Estimated by a model fitted to DFT

ML-predicted r2SCAN+rVV10 predicts that RuAs2(010) (Pnnm) on a TlCl(110) (Pm-3m) substrate has a work of separation of 0.63 J/m².

ML-predicted r2SCAN+rVV10 predicts that Nb2AlC(0001) (P63/mmc) on a Ta5B6(010) (Cmmm) substrate has a work of separation of 6.3 J/m².

ML-predicted r2SCAN+rVV10 gives Fm-3m LaSb(100) on I41/amd ScVO4(110) (remark: this method failed a lab check: work of separation) a work of separation of 0.75 J/m².

ML-predicted r2SCAN+rVV10 predicts that P63/m Nb3Se4(10-10) on Fm-3m LiI(110) (remark: this method failed a lab check: work of separation) has a work of separation of 0.54 J/m².

ML-predicted r2SCAN+rVV10 gives Pt3Ge2(100) (Pnma) on a WC(11-20) (P-6m2) substrate a work of separation of 3.81 J/m².

ML-predicted r2SCAN+rVV10 gives P63/mmc Tb(0001) on I4/mcm Ir3Si(001) a work of separation of 4.94 J/m².

ML-predicted r2SCAN+rVV10 gives Ir(111) (Fm-3m) on a Ge(100) (Fd-3m) substrate (remark: this method failed a lab check: work of separation) a work of separation of 3.08 J/m².

ML-predicted r2SCAN+rVV10 gives I4/mcm CoSn2(110) on P63/mmc Co(10-11) a work of separation of 2.96 J/m².

ML-predicted r2SCAN+rVV10 gives I41/amd YSi2(103) on Pm-3m LuPd(100) a work of separation of 2.73 J/m².

ML-predicted r2SCAN+rVV10 gives I4/mmm TaNi2(001) on Pnma SrNbO3(101) a work of separation of 2.48 J/m².

ML-predicted r2SCAN+rVV10 predicts that YSi2(001) (I41/amd) on a Bi2TeO6(110) (Cmce) substrate (remark: this method failed a lab check: work of separation) has a work of separation of 2.66 J/m².

ML-predicted r2SCAN+rVV10 predicts that Ru(0001) on CaTiO3(001) (orthorhombic perovskite structure) (remark: this method failed a lab check: a work of adhesion's change between two substrates) has a work of separation of 1.31 J/m².

ML-predicted r2SCAN+rVV10 predicts that CaUO4(01-12) (R-3m) on a KF(100) (Fm-3m) substrate has a work of separation of 0.26 J/m².

ML-predicted r2SCAN+rVV10 gives Pb(001) deposited on rock salt-structured ScN(001) (remark: this method failed its lab check) a work of separation of 0.57 J/m².

ML-predicted r2SCAN+rVV10 predicts that Au(111) (Fm-3m) on a Ta(100) (Im-3m) substrate has a work of separation of 4.14 J/m².

ML-predicted r2SCAN+rVV10 predicts that ScPt(111) (Pm-3m) on a ScF3(110) (Pm-3m) substrate (remark: this method failed a lab check: work of separation) has a work of separation of 1.1 J/m².

ML-predicted r2SCAN+rVV10 gives K(110) deposited on Ga2O3(11−20) (corundum type) (remark: this method failed a lab check: a work of adhesion's change between two substrates) a work of separation of 1.1 J/m².

ML-predicted r2SCAN+rVV10 predicts that C2/c BiVO4(11-1) on Fm-3m RbCl(100) has a work of separation of 0.43 J/m².

ML-predicted r2SCAN+rVV10 predicts that Fe2B(101) (I4/mcm) on a MgS(100) (Fm-3m) substrate (remark: this method failed a lab check: work of separation) has a work of separation of 0.8 J/m².

ML-predicted r2SCAN+rVV10 gives NbGa3(001) (I4/mmm) on a PtIn2(111) (Fm-3m) substrate a work of separation of 1.83 J/m².

ML-predicted r2SCAN+rVV10 predicts that Nb3Sn(110) (Pm-3n) on a ZrSi2(001) (Cmcm) substrate has a work of separation of 4.25 J/m².

ML-predicted r2SCAN+rVV10 gives Fd-3m LiGa(110) on Pm-3m Ni3Si(110) a work of separation of 3.45 J/m².

ML-predicted r2SCAN+rVV10 gives HoRh(110) (Pm-3m) on a LiI(110) (Fm-3m) substrate (remark: this method failed a lab check: work of separation) a work of separation of 0.81 J/m².

ML-predicted r2SCAN+rVV10 gives I-42d CuGaS2(101) on Fm-3m LiCl(100) a work of separation of 0.24 J/m².

ML-predicted r2SCAN+rVV10 predicts that Ni3Sn4(100) (C2/m) on a KYS2(0001) (R-3m) substrate (remark: this method failed a lab check: work of separation) has a work of separation of 0.34 J/m².

ML-predicted r2SCAN+rVV10 gives VIr3(110) (Pm-3m) on a Pd(100) (Fm-3m) substrate a work of separation of 5.03 J/m².

ML-predicted r2SCAN+rVV10 gives MnIr(110) (P4/mmm) on a SrGd2O4(001) (Pnma) substrate (remark: this method failed a lab check: work of separation) a work of separation of 1.63 J/m².

ML-predicted r2SCAN+rVV10 gives Pd(111) deposited on B-terminated aluminium diboride-structured TaB2(0001) (remark: this method has passed no lab check, and failed one on pairs that react) a work of separation of 3.92 J/m².

ML-predicted r2SCAN+rVV10 gives Y4C5(110) (Pbam) on a Xe(111) (Fm-3m) substrate (remark: this method failed a lab check: work of separation) a work of separation of 0.23 J/m².

ML-predicted r2SCAN+rVV10 gives K(111) (Im-3m) on a Co(100) (Fm-3m) substrate a work of separation of 1.11 J/m².

ML-predicted r2SCAN+rVV10 gives Nb3Pt(110) (Pm-3n) on a TiRe(110) (Pm-3m) substrate a work of separation of 5.19 J/m².

ML-predicted r2SCAN+rVV10 gives Li(110) on TiSi2(001) (C49 structure) (remark: this method has passed no lab check, and failed one on pairs that react) a work of separation of 1.85 J/m².